Surrogate-model predictions

compound; space group; system; functional; migration barrier [eV]
Si; -; diffusion of interstitial gold, 1- charge state; estimated DFT-r2SCAN; 0.51
bixbyite In2O3; Ia-3, #206; diffusion of interstitial hydrogen, 1+ charge state; surrogate DFT-r2SCAN; 0.87
tetragonal SrTiO3; I4/mcm, #140; iodine–vacancy pair moving on the oxygen sublattice, 3+ charge state; ML-estimated DFT-HSE06; 1.24
GaAs; -; iron–vacancy pair moving on the gallium sublattice, 4- charge state; ML-estimated DFT-HSE06; 2.04
monoclinic HfO2; P21/c, #14; diffusion of interstitial barium, 2+ charge state; surrogate DFT-HSE06; 2.12
fluorite-type CoSi2; Fm-3m, #225; iodine–vacancy pair moving on the cobalt sublattice; ML-DFT-r2SCAN; 3.05
SiO2; P3221; C migration by the vacancy mechanism, α-quartz, on O's site, paired with a vacancy of O, charge +2; surrogate DFT-r2SCAN; 3.78
ZrO2; P21/c; Fe migration by the interstitial mechanism, monoclinic, charge +2; ML-estimated DFT-HSE06; 3.18
InP; -; niobium–vacancy pair moving on the indium sublattice, 1- charge state; ML-predicted DFT-HSE06; 1.86
Al2O3; R-3c; Sr migration by the vacancy mechanism, corundum, on Al's site, paired with a vacancy of Al, charge -4; ML-DFT-HSE06; 2.71
zinc-blende BN; F-43m, #216; diffusion of interstitial cobalt, 1+ charge state; estimated DFT-r2SCAN; 1.42
ZnO; -; diffusion of interstitial indium, 3+ charge state; surrogate DFT-r2SCAN; 1.09
rhombohedral YOF; R-3m, #166; diffusion of interstitial bismuth, 3+ charge state; ML-estimated DFT-HSE06; 2.01
rutile GeO2; P42/mnm, #136; diffusion of interstitial platinum, neutral charge state; ML-predicted DFT-r2SCAN; 0.8
orthorhombic Si2N2O; Cmc21, #36; diffusion of interstitial titanium, neutral charge state; ML-estimated DFT-r2SCAN; 0.84
zinc-blende ZnS; F-43m, #216; diffusion of interstitial titanium, 2+ charge state; surrogate DFT-HSE06; 1.3